Compound & Symmetry & System & Functional & Remark & Result \\
\hline
zinc tin sulfide Zn$_5$SnS$_6$ & P$\bar{1}$ & (010) slab & ML-DFT-r2SCAN & - & γ$_{surf}$ 0.31 J/m2 \\
K$_{10}$Te$_4$Se & I4/m & - & ML-r2SCAN+rVV10 & - & heat of formation -1.23 eV per atom \\
Pb(111)/scheelite-structured CaMoO$_4$(001) & - & - & ML-r2SCAN+rVV10 & this method failed a lab check & work of separation 0.32 J/m2 \\
zinc beryllium sulfide Zn$_2$BeS$_3$ & Cmc2$_1$ & - & ML-r2SCAN+rVV10 & - & electron effective mass m* 0.32 m_0 \\